Estimates for ideal, clean interfaces

Compound, Method, Remark, Result
tetragonal CaMoO4(101)/tetragonal RbAlF4(100) stack, ML-estimated r2SCAN+rVV10, -, separation work 0.77 J/m2
P4/mmm CoPt(001) on Fd-3m ZnGa2O4(100), ML-estimated r2SCAN+rVV10, this method failed a lab check: work of separation, separation work 2.97 J/m2
Ta(110) on a TiO2-terminated BaTiO3(001) (cubic perovskite structure) substrate, ML-estimated r2SCAN+rVV10, this method failed a lab check: a work of adhesion's change between two substrates, ideal work of separation (W_sep) 3.13 J/m2
Na(110) on TiB(210) (FeB structure), ML-estimated r2SCAN+rVV10, "this method has passed no lab check, and failed one on pairs that react", ideal work of separation (W_sep) 1.25 J/m2
tetragonal SrGa4(112)/cubic ZrIr3(100) stack, ML-estimated r2SCAN+rVV10, -, separation work 4.1 J/m2
cubic Co2MnSn(111)/cubic LaMg3(111) stack, ML-estimated r2SCAN+rVV10, -, separation work 3.25 J/m2
La(001) on BaO-ended BaTiO3(001) (cubic perovskite structure), ML-estimated r2SCAN+rVV10, this method failed a lab check: a work of adhesion's change between two substrates, ideal work of separation (W_sep) 1.04 J/m2
hexagonal Mg(10-10)/cubic ZrMo2(111) stack, ML-estimated r2SCAN+rVV10, -, separation work 3.26 J/m2